formula	functional	remark	result
interface of PbZrO₃ with CaSnO₃ on NdGaO₃(001)	an ML model of a dielectric-dependent hybrid with spin–orbit coupling	this method failed a lab check	conduction band offset ΔEc (positive if lower in PbZrO₃) 0.33 eV
interface of SrHfO₃ with Ba₀.₅Pb₀.₅HfO₃ on NdScO₃(001)	an ML model of a dielectric-dependent hybrid with spin–orbit coupling	this method failed a lab check	conduction band offset ΔEc (positive if lower in SrHfO₃) -1.41 eV
Ba0.5Pb0.5TiO3/SrZr0.75Hf0.25O3 on CaZr0.5Ge0.5O3(001)	an ML model of a dielectric-dependent hybrid with spin–orbit coupling	this method failed a lab check	conduction band offset ΔEc (positive if lower in Ba₀.₅Pb₀.₅TiO₃) 2.04 eV
interface of AgSbO₃ with BiGa₀.₇₅In₀.₂₅O₃ on LaGa₀.₅Sc₀.₅O₃(001)	an ML model of a dielectric-dependent hybrid with spin–orbit coupling	this method failed a lab check	conduction band offset ΔEc (positive if lower in AgSbO₃) 2.58 eV
interface of β-(Al₀.₇₅Ga₀.₂₅)₂O₃ with β-AlGaO₃ on β-Ga₂O₃(010)	an ML model of a dielectric-dependent hybrid with spin–orbit coupling	this method failed a lab check	conduction band offset ΔEc (positive if lower in β-Al₁.₅Ga₀.₅O₃) -0.38 eV
β-Al0.75Ga1.25O3/β-Al1.25Ga0.75O3 on β-Al0.5In0.5GaO3(001)	an ML model of a dielectric-dependent hybrid with spin–orbit coupling	this method failed a lab check	conduction band offset ΔEc (positive if lower in β-Al₀.₇₅Ga₁.₂₅O₃) 0.44 eV
interface of KSbO₃ with SrSn₀.₇₅Ti₀.₂₅O₃ on Ba₀.₅Ca₀.₅SnO₃(001)	an ML model of a dielectric-dependent hybrid with spin–orbit coupling	this method failed a lab check	conduction band offset ΔEc (positive if lower in KSbO₃) 3.63 eV
β-Al0.75In0.25GaO3/β-Al0.5In0.25Ga1.25O3 on β-Al1.25Ga0.75O3(010)	an ML model of a dielectric-dependent hybrid with spin–orbit coupling	this method failed a lab check	conduction band offset ΔEc (positive if lower in β-Al₀.₇₅In₀.₂₅GaO₃) -0.30 eV
interface of Ca₀.₅Pb₀.₅Zr₀.₇₅Sn₀.₂₅O₃ with LaAl₀.₅Lu₀.₅O₃ on SrTiO₃(001)	an ML model of a dielectric-dependent hybrid with spin–orbit coupling	this method failed a lab check	conduction band offset ΔEc (positive if lower in Ca₀.₅Pb₀.₅Zr₀.₇₅Sn₀.₂₅O₃) 1.39 eV
interface of SrTiO₃ with SrZr₀.₇₅Ti₀.₂₅O₃ on Ba₀.₅Ca₀.₅HfO₃(001)	an ML model of a dielectric-dependent hybrid with spin–orbit coupling	this method failed a lab check	conduction band offset ΔEc (positive if lower in SrTiO₃) 0.82 eV
interface of K₀.₅Na₀.₅Ta₀.₇₅Sb₀.₂₅O₃ with SrHfO₃ on SrHfO₃(001)	an ML model of a dielectric-dependent hybrid with spin–orbit coupling	this method failed a lab check	conduction band offset ΔEc (positive if lower in K₀.₅Na₀.₅Ta₀.₇₅Sb₀.₂₅O₃) 2.27 eV
interface of β-(Al₀.₁₂₅Ga₀.₈₇₅)₂O₃ with β-Al₀.₇₅In₀.₅Ga₀.₇₅O₃ on β-Al₀.₂₅In₀.₂₅Ga₁.₅O₃(010)	an ML model of a dielectric-dependent hybrid with spin–orbit coupling	this method failed a lab check	conduction band offset ΔEc (positive if lower in β-Al₀.₂₅Ga₁.₇₅O₃) -0.22 eV
interface of β-Ga₂O₃ with β-(Al₀.₇₅In₀.₂₅)₂O₃ on β-Ga₂O₃(001)	an ML model of a dielectric-dependent hybrid with spin–orbit coupling	this method failed a lab check	conduction band offset ΔEc (positive if lower in β-Ga₂O₃) 0.80 eV
β-AlIn0.5Ga0.5O3/β-Al0.5In0.25Ga1.25O3 on β-Al0.25Ga1.75O3(010)	an ML model of a dielectric-dependent hybrid with spin–orbit coupling	this method failed a lab check	conduction band offset ΔEc (positive if lower in β-AlIn₀.₅Ga₀.₅O₃) 0.22 eV
interface of BaHf₀.₅Ge₀.₅O₃ with Ca₀.₅Pb₀.₅Sn₀.₅Ti₀.₅O₃ on SrTiO₃(001)	an ML model of a dielectric-dependent hybrid with spin–orbit coupling	this method failed a lab check	conduction band offset ΔEc (positive if lower in BaHf₀.₅Ge₀.₅O₃) -1.73 eV
interface of KTaO₃ with YLuO₃ on SrTiO₃(001)	an ML model of a dielectric-dependent hybrid with spin–orbit coupling	this method failed a lab check	conduction band offset ΔEc (positive if lower in KTaO₃) 3.22 eV